Throughout this document, values are a machine-learned model's estimates of what the named functional would produce, not calculations or measurements. Some random noise has been added.

ML-predicted r²SCAN+rVV10 predicts the work of separation after relaxation for the interface between Ti(0001) and ScN(001) containing 12.9 atoms of oxygen per square nanometre (remark: this method failed its lab check) to be 2.03 J/m^2.
Within the ML-predicted HSE06 approximation, the binding energy (positive if they attract) (between neutral defects) for In on Ge's site next to La on Si's site in zinc-blende SiGe (F-43m, an ordered alloy) takes the value about 1.0 eV.
Next is a Li interstitial complexed with a Co interstitial in cubic diamond (C), where ML-predicted HSE06 puts the E_b (neutral pair from neutral constituents, positive means attraction) at 3.0 eV.
Based on ML-predicted HSE06, the Eb for neutral defects (> 0 is attractive) for the oxygen-fluorine pair (O_S–F_S) in molybdenite (molybdenum(IV) sulfide) (P6_3/mmc) is estimated at 0.62 eV.
Checked the ML-predicted HSE06 pairwise binding energy for a single sulfur atom replacing Se adjacent to chlorine occupying one Se site in single-layer MoSe2 (remark: all defects neutral) and got 0.6 eV.
Result for the TeSn3V cluster in elemental silicon-I, ML-predicted HSE06 level, total neutral-cluster binding energy: 5.3 eV.
Modelling the P-Zn pair (P_Zr–Znᵢ) in zircon-type O₄SiZr with ML-predicted HSE06, one finds that the complex binding energy for neutral pair from neutral constituents (energy cost of separating the pair) is 4.2 eV.
System: diamond-cubic germanium (Fd-3m) containing an interstitial lithium atom attached to a vacant site bordered by one Se in substitutional positions; functional: ML-predicted HSE06; interstitial binding energy (relative to the existing neutral cluster and a distant neutral interstitial, positive if bound): 2.0 eV.
For the binding energy (positive if they attract) (between neutral defects) for Te_Sb–Mn_Ga in GaSb-I, the ML-predicted HSE06 value is 1.01 eV.
For reference, the ML-predicted r²SCAN+rVV10 interfacial work of separation (both surfaces relaxed, impurity retained by the one that binds it more strongly) for Ir(111) in contact with RuO2(101) across an interface containing hydrogen at 3/4 monolayer coverage (remark: this method has passed no lab check, and failed one on pairs that react) is about 1.5 J/m^2.
For the carbon interstitial attached to a vacancy decorated with two Al on adjacent substitutional sites in α-Ge (remark: all defects neutral), we find the ML-predicted HSE06 interstitial-to-cluster binding energy to be 5.3 eV.
ML-predicted HSE06 | Cr on Mg's site next to S on O's site in MgO (Fm-3m) | binding energy (positive if they attract) (between neutral defects) | 0.5 eV
